Surrogate-model predictions

[surrogate DFT-HSE06] baddeleyite (ZrO2), pair made of a Sr-on-Zr substitution and a Te-on-O substitution (remark: shallow levels aren't counted): transition level below conduction band (+4/+2) = 3.99 eV
[surrogate DFT-HSE06] alpha-Al2O3 (R-3c), Be on Al's site next to interstitial vanadium (V, which isn't a vacancy): binding energy (positive if they attract) (Fermi level at the conduction band's bottom) = 0.29 eV
[surrogate DFT-HSE06] diamond-cubic Ge (Fd-3m), Ga on Ge's site next to K on Ge's site: binding energy (positive if they attract) (between neutral defects) = 1.11 eV
[ML-DFT-HSE06] polar orthorhombic HfO2 (Pca21, No. 29), pair made of a Mg-on-Hf substitution and a Mn interstitial defect (remark: shallow levels aren't counted): transition level above valence band (+2/+1) = 2.1 eV
[surrogate DFT-HSE06] rutile SnO2 (P42/mnm), vacancy of Sn next to interstitial Cl: binding energy (positive if they attract) (between neutral defects) = 3.82 eV
[ML-DFT-HSE06] InGaZnO4 (P2/m), H migration by the interstitial mechanism, ordered crystalline, charge -1: migration barrier = 1.01 eV
[ML-estimated DFT-HSE06] alpha-GaN, pair made of a Mn-on-Ga substitution and a Cl interstitial defect (remark: shallow levels aren't counted): transition level above valence band (+2/+1) = 0.26 eV
[ML-DFT-HSE06] cubic GaP, pair made of a Ga-site vacancy and a Na interstitial defect: binding energy (positive if they attract) (v_Ga(-1) + Na_i(+1) → v_Ga–Na_i(0)) = 0.92 eV
[ML-estimated DFT-HSE06] h-BN (P63/mmc, No. 194), pair made of a Li interstitial defect and a Ni interstitial defect (remark: shallow levels aren't counted): transition level below conduction band (0/-1) = 1.54 eV
[ML-DFT-r2SCAN] GaAs (F-43m, No. 216), diffusion of As-site C via As vacancies, zinc-blende, +2 charge state: migration barrier = 2.35 eV
[surrogate DFT-HSE06] 4H-SiC (P63mc), Se on Si's site next to Ti on Si's site: binding energy (positive if they attract) (Fermi level at mid-gap) = 0.11 eV